Throughout this document, values are a machine-learned model's estimates of what the named functional would produce, not calculations or measurements. Some random noise has been added.

The total cluster binding energy obtained with surrogate HSE06 for the vacancy-dopant cluster P2SiV in Ge (remark: all defects neutral) is about 2.59 eV.
At the surrogate HSE06 level, the interstitial trapping energy for Ge (Fd-3m) containing one S atom in an interstitial position attached to the vacancy-centred B4V cluster (remark: all defects neutral) is about 4.5 eV.
Surrogate HSE06 predicts the pairing energy (isolated neutral defects minus neutral pair, positive if bound) for a single Na atom replacing Si and Cd on the Ge sublattice in adjacent positions in the SiGe, ordered as zinc blende (the real alloy is random) lattice to be 1.8 eV.
Density functional theory with surrogate HSE06 puts the neutral-pair binding energy for Co at a site normally held by Ge immediately neighbouring the La-on-Si substitution in SiGe at 1.61 eV.
Applied to Pd at a site normally held by Si directly beside an extra Fe atom between lattice sites in SiGe (F-43m), surrogate HSE06 gives the pair dissociation energy (energy needed to split the neutral pair into isolated neutral defects) as 1.9 eV.
The entry for a cluster of three S substituted next to a vacancy in silicon after capturing an interstitial vanadium atom records the surrogate HSE06 interstitial trapping energy (energy before capture minus energy after, neutral charge states throughout) as 1.8 eV.
For Ge containing the Pd_Ge substitutional defect and Zr at an interstitial site as nearest neighbours, the binding energy (energy released when two neutral defects form a neutral pair) expected from surrogate HSE06 is about 2.1 eV.
In this work, the pair stabilization energy (energy saved by combining two neutral defects into a neutral complex) for SiGe, ordered as zinc blende (the real alloy is random) containing Sn on the Ge sublattice and Sc substituting for Si as nearest neighbours at the surrogate HSE06 level is 0.56 eV.
The short answer is that the surrogate HSE06 pair binding energy for a single N atom replacing Ge and the Al-on-Si substitution on neighbouring sites in SiGe (remark: all defects neutral) is 2.0 eV.
Surrogate HSE06 predicts the attachment energy (one extra neutral interstitial joining a neutral cluster, positive if bound) for the In4V complex in silicon after capturing a single Cl interstitial to be 4.3 eV.
Surrogate HSE06 predicts the interstitial trapping energy (energy before capture minus energy after, neutral charge states throughout) for a single Se3V defect in silicon after capturing interstitial B to be 1.42 eV.
Turning to the vacancy-dopant cluster AsV in Ge (Fd-3m) after capturing Cl at an interstitial site (remark: all defects neutral), the surrogate HSE06 interstitial-to-cluster binding energy amounts to 2.79 eV.
